{"compound": "amorphous Hf60Ta40 oxide", "method": "ML-r2SCAN+rVV10", "remark": "a learned potential made the glass", "formation energy [eV per atom]": -3.44}
{"compound": "amorphous Si0.39Al0.28Y0.25B0.08O0.938N0.505", "method": "ML-r2SCAN+rVV10", "remark": "a learned potential made the glass", "formation energy [eV per atom]": -2.54}
{"compound": "amorphous Te30Mg10Ge60", "method": "ML-r2SCAN+rVV10", "remark": "a learned potential made the glass", "formation energy [eV per atom]": -0.02}
{"compound": "amorphous Fe67La29Ta4 oxide", "method": "ML-r2SCAN+rVV10", "remark": "a learned potential made the glass", "formation energy [eV per atom]": -2.70}
{"compound": "amorphous Ta70B19Zr11", "method": "ML-r²SCAN", "remark": "a learned potential made the glass", "formation energy [eV per atom]": -0.04}
{"compound": "amorphous Al73Mo27 oxide", "method": "ML-r2SCAN+rVV10", "remark": "a learned potential made the glass", "formation energy [eV per atom]": -2.90}
{"compound": "amorphous 63TiO2–37PbO (mol%)", "method": "ML-r2SCAN+rVV10", "remark": "a learned potential made the glass", "formation energy [eV per atom]": -2.76}
{"compound": "amorphous Si0.83B0.17O1.059N0.57", "method": "ML-r2SCAN+rVV10", "remark": "a learned potential made the glass", "formation energy [eV per atom]": -2.14}
{"compound": "amorphous Hf65Sr20Sc15 oxynitride with 18% N", "method": "ML-r2SCAN+rVV10", "remark": "a learned potential made the glass", "formation energy [eV per atom]": -3.29}
{"compound": "amorphous Zr54B35Co8Ta3", "method": "ML-r²SCAN", "remark": "a learned potential made the glass", "formation energy [eV per atom]": -0.29}
{"compound": "amorphous Si51Hf33Cu16 oxide", "method": "ML-r2SCAN+rVV10", "remark": "a learned potential made the glass", "formation energy [eV per atom]": -3.04}
{"compound": "amorphous Sc84B16", "method": "ML-r²SCAN", "remark": "a learned potential made the glass", "formation energy [eV per atom]": -0.04}